Properties predicted by machine learning for materials that may not exist (not first-principles results):

We ran ML-r2SCAN+rVV10 on K3SbSeTe3 [R3c] and found that its distance to the next valence band is 0.01 eV.
When LiAl3S2O14H6 [R-3m] is calculated with ML-r2SCAN, the distance to the next valence band is 0.01 eV.
We ran ML-r2SCAN on In2AcGe3H3N6 [P-1] and found that its distance to the next valence band is 0.11 eV.
When Cs2KBi2Br9 [P-3m1] is calculated with ML-r2SCAN+rVV10, the distance to the next valence band is 0.55 eV.
When RbZn2GaO3Br2 [R32] is calculated with ML-r2SCAN, the distance to the next valence band is 0.01 eV.
We ran ML-r2SCAN on Mg15Al3Tl2Ag5S25 [P1] and found that its distance to the next valence band is 0.03 eV.
We ran ML-r2SCAN on IrSr2H5 [I4mm] and found that its distance to the next valence band is 1.76 eV.
We ran ML-r2SCAN on TlRbK7CsF12 [P63/mmc] and found that its distance to the next valence band is 0.00 eV.